In place of calculations or measurements, all entries below give a machine-learned model's estimate of what the named method would yield. Some random noise has been added.

Surrogate HSE06 binding energy for a complex of a vacancy on the Ti sublattice and substitutional Cl on the O site at nearest-neighbour separation in rutile TiO2 (remark: all defects neutral): 4.16 eV.
What does surrogate HSE06 give for the defect-pair binding energy of the Zn adatom and Cu occupying one W site side by side in monolayer WSe2 (remark: all defects neutral)? 2.7 eV.
The value we adopt for the surrogate HSE06 neutral binding energy (referenced to the two isolated neutral defects, positive if pairing is favoured) of the nearest-neighbour pair of an interstitial Cl atom and a single H atom replacing O in rhombohedral LaAlO3 is 4.2 eV.
With exchange and correlation described by surrogate HSE06, the defect-pair binding energy for a pair of adjacent defects in HfZrO4 comprising the Ge-on-Hf substitution and a single O interstitial (remark: all defects neutral) is 0.1 eV.
When bulk 2H-WS2 containing an empty W lattice site and Hf at an interstitial site as nearest neighbours is treated with surrogate HSE06, the neutral-pair binding energy is 5.5 eV.
For a defect pair in monolayer WSe2 with the Al adatom next to a single Sb atom replacing Se (remark: all defects neutral), the defect-defect binding energy expected from surrogate HSE06 is 1.7 eV.
Checked the surrogate HSE06 defect binding energy (pair and separate parts all uncharged, positive means bound) for the 1NN complex of Bi substituting for O with a single P atom replacing Si in SiO2 and got about 3.7 eV.
Surrogate HSE06 puts the pair stabilization energy (energy saved by combining two neutral defects into a neutral complex) for one Sc atom in an interstitial position next to B substituting for Si in 4H-SiC at 4.14 eV.
Method: surrogate HSE06; property: pairwise binding energy; structure: an interstitial N atom as a nearest neighbour of Pd at a site normally held by Si in SiC (P63mc) (remark: all defects neutral); value: about 1.64 eV.
The surrogate HSE06 result for the binding energy (separated minus paired, all defects neutral) of the 1NN complex of the F-on-O substitution with the Mo-on-Si substitution in zircon, ZrSiO4 is 4.4 eV.
With the surrogate HSE06 functional, the pair binding energy (energy of the isolated neutral defects minus that of the neutral pair) for a vacancy on the O sublattice paired with Be substituting for In at nearest-neighbour distance in bixbyite In2O3 works out to 2.84 eV.
Density functional theory with surrogate HSE06 puts the pair binding strength (energy by which the neutral pair lies below its separate neutral constituents) for the Na interstitial and the Cl-on-O substitution in adjacent positions in the rock-salt MgO lattice at about -0.12 eV.
For one Ag atom in an interstitial position and the Zn_Ti substitutional defect side by side in TiO2 (P42/mnm), surrogate HSE06 gives the neutral-pair binding energy as about 3.4 eV.
According to surrogate HSE06, the binding energy (energy released when two neutral defects form a neutral pair) for a single Na interstitial and one W atom in an interstitial position on neighbouring sites in 4H-SiC equals 1.6 eV.
Evaluating the binding energy (energy released when two neutral defects form a neutral pair) for O on the Sb sublattice directly beside the Cd-on-Ga substitution in GaSb with surrogate HSE06 gives 1.47 eV.
For Zr on the Ti sublattice with interstitial S as its nearest neighbour in TiO2 (P42/mnm), we find the surrogate HSE06 binding energy (drop in energy from two distant neutral defects to one neutral pair) to be 0.1 eV.
In the surrogate HSE06 description of a complex of an interstitial Li atom and Au at an interstitial site at nearest-neighbour separation in anatase TiO2, the pair stabilization energy (energy saved by combining two neutral defects into a neutral complex) is 1.80 eV.
The surrogate HSE06 result for the defect-defect binding energy of a single Al atom replacing Ge adjacent to the Sb-on-O substitution in rutile GeO2 (remark: all defects neutral) is about 1.6 eV.
